compound & symmetry & functional & predicted VBM–CBM gap [eV] \\
\hline
strontium fluorochloride (SrClF) & P4/nmm, #129 & ML-G0W0 with spin-orbit coupling & 9.06 \\
KY$_{2}$SbTe$_{2}$ & P$\bar{3}$m1, #164 & ML-DFT-HSE06 & 0.75 \\
CsNpSeF2 & Cmcm & ML-DFT-HSE06 & 2.18 \\
Ba$_{2}$NiScPO$_{3}$ & P4/nmm, #129 & ML-DFT-HSE06 & 0.00 \\
SrGeTa$_{2}$O$_{8}$ & Pmn2$_{1}$, #31 & ML-DFT-HSE06 & 4.71 \\
Cu2SnAs2S6 & P-3 & ML-DFT-HSE06 & 1.00 \\
ScClF₂ & C2/m & an ML model of an optimally tuned hybrid with spin-orbit coupling & 8.59 \\
Ce$_{7}$Al(GaO$_{3}$)$_{6}$ & R$\bar{3}$, #148 & ML-DFT-HSE06 & 1.96 \\
BaLu2Se4 & Cmcm & ML-DFT-HSE06 & 1.77 \\
Zn2ZrSe4 & Pbam & ML-DFT-HSE06 & 1.23 \\
gold(III) phosphate (AuPO$_{4}$) & I$\bar{4}$, #82 & ML-DFT-HSE06 & 3.39 \\
C₁₅H₁₀AgN₅O₄ & P2₁, No. 4 & ML-DD-r²SCANH with spin-orbit coupling & 4.44 \\
Cu2AgSb2AsS6 & P1 & ML-DD-r²SCANH with spin-orbit coupling & 1.36 \\
Ca$_{3}$Fe$_{4}$Bi$_{4}$O$_{19}$ & Pmma, #51 & ML-DFT-HSE06 & 1.32 \\
RuFe$_{3}$La$_{12}$ & Amm2, #38 & ML-DFT-HSE06 & 0.00 \\
Mg$_{3}$Ta$_{2}$Pd$_{2}$PtRh$_{4}$ & P1, #1 & ML-DFT-HSE06 & 0.00 \\
Rb$_{3}$Na$_{2}$InO$_{4}$ & P2$_{1}$/c, #14 & ML-DFT-HSE06 & 3.47 \\
Ni$_{2}$Ca$_{2}$Sb$_{2}$O & I4/mmm, #139 & ML-DFT-HSE06 & 0.00 \\
Ba2PdP2 & C2/m & ML-DFT-HSE06 & 0.00 \\
CeMgCuAsPd$_{6}$ & P4mm, #99 & ML-DFT-HSE06 & 0.00 \\
MoSCl4 & P-1 & ML-DFT-HSE06 & 2.66 \\
BaBi$_{6}$O$_{4}$(PO$_{4}$)$_{4}$ & Cmc2$_{1}$, #36 & ML-DFT-HSE06 & 4.78 \\
Lu$_{6}$Al$_{5}$Sb$_{3}$S$_{12}$ & Pmm2, #25 & ML-DD-r²SCANH with spin-orbit coupling & 1.09 \\
C$_{2}$SO$_{4}$F$_{4}$ & P2$_{1}$/c, #14 & ML-DFT-HSE06 & 8.24 \\